Estimated by a model fitted to DFT

| crystal | theory | remark | result |
|---|---|---|---|
| cubic MgTe₂(110)/cubic BeTe(110) stack | surrogate r2SCAN+rVV10 | - | work of separation (WoS) 0.45 J m-2 |
| cubic Au(110)/cubic NaF(100) stack | surrogate r2SCAN+rVV10 | this method failed a lab check: work of separation | work of separation (WoS) 0.44 J m-2 |
| orthorhombic TaNi₃(010)/tetragonal La₂O₂Te(103) stack | surrogate r2SCAN+rVV10 | this method failed a lab check: work of separation | work of separation (WoS) 2.1 J m-2 |
| cubic PdGa(111)/cubic PtIn₂(111) stack | surrogate r2SCAN+rVV10 | - | work of separation (WoS) 2.29 J m-2 |
| cubic K(100)/hexagonal ZnS(101̄0) [4H polytype] stack | surrogate r2SCAN+rVV10 | this method failed a lab check: work of separation | work of separation (WoS) 0.63 J m-2 |
| P63/m Nb3Se4(11-20) on I-42d SiO2(001) | surrogate r2SCAN+rVV10 | this method failed a lab check: work of separation | work of separation (WoS) 1.12 J m-2 |
| cubic NbRuSb(110)/cubic PbTiO₃(110) stack | surrogate r2SCAN+rVV10 | - | work of separation (WoS) 2 J m-2 |
| Ag(001) in contact with B-terminated CuAl2-type Ta₂B(001) | surrogate r2SCAN+rVV10 | this method has passed no lab check, and failed one on pairs that react | interfacial cleavage energy 2.72 J m-2 |
| tetragonal CoF₂(100)/tetragonal MnF₂(110) stack | surrogate r2SCAN+rVV10 | - | work of separation (WoS) 0.83 J m-2 |
| tetragonal ZnGa₂S₄(100)/rhombohedral CdCN₂(011̄2) stack | surrogate r2SCAN+rVV10 | - | work of separation (WoS) 0.35 J m-2 |
| hexagonal LaSeF(0001)/rhombohedral CuRhO₂(101̄4) stack | surrogate r2SCAN+rVV10 | - | work of separation (WoS) 1.18 J m-2 |
| orthorhombic AlTaO₄(010)/cubic RbAu(110) stack | surrogate r2SCAN+rVV10 | - | work of separation (WoS) 0.69 J m-2 |
| tetragonal Nb₅Ge₃(101)/orthorhombic MgNb₂O₆(100) stack | surrogate r2SCAN+rVV10 | this method failed a lab check: work of separation | work of separation (WoS) 1.87 J m-2 |
| tetragonal AlInAs₂(112) [zincblende (110)]/cubic ZnAl₂O₄(110) stack | surrogate r2SCAN+rVV10 | - | work of separation (WoS) 1.47 J m-2 |
| I41/amd TbPO4(110) on Fm-3m BaF2(111) | surrogate r2SCAN+rVV10 | - | work of separation (WoS) 0.7 J m-2 |
| P4/mbm YB4(001) on Immm Rb2PtS2(001) | surrogate r2SCAN+rVV10 | this method failed a lab check: work of separation | work of separation (WoS) 1.24 J m-2 |
| Pm-3m HfIr3(110) on I4/mcm TiSb2(112) | surrogate r2SCAN+rVV10 | - | work of separation (WoS) 4.06 J m-2 |
| cubic KCl(100)/tetragonal YVO₄(110) stack | surrogate r2SCAN+rVV10 | - | work of separation (WoS) 0.35 J m-2 |
| P4/nmm PaAs2(001) on P-3m1 BaMg2Sb2(0001) | surrogate r2SCAN+rVV10 | this method failed a lab check: work of separation | work of separation (WoS) 0.91 J m-2 |
| tetragonal Nb₅Te₄(110)/hexagonal CuI(112̄0) stack | surrogate r2SCAN+rVV10 | this method failed a lab check: work of separation | work of separation (WoS) 0.3 J m-2 |
| cubic TlBr(110)/orthorhombic NdRhO₃(001) stack | surrogate r2SCAN+rVV10 | - | work of separation (WoS) 1.04 J m-2 |
| cubic AlAs(111)B/rhombohedral MgAl₂Se₄(0001) stack | surrogate r2SCAN+rVV10 | - | work of separation (WoS) 0.4 J m-2 |
| cubic Ni(111)/rhombohedral NaLuS₂(101̄4) stack | surrogate r2SCAN+rVV10 | this method failed a lab check: work of separation | work of separation (WoS) 1.42 J m-2 |
| rhombohedral KTbS₂(0001)/trigonal CaMg₂Sb₂(0001) stack | surrogate r2SCAN+rVV10 | - | work of separation (WoS) 0.29 J m-2 |